# Machine-learning estimates for known or invented materials (not simulated directly)

| compound | space group | functional | result |
|---|---|---|---|
| MgMnPd2C | P4/mmm | ML-r2SCAN | CIELAB lightness 77.5 |
| ordered Hf0.25Ti0.75Sb | P3m1, no. 156 | ML-r2SCAN | ε″ (interband, 3 eV) 14.4 |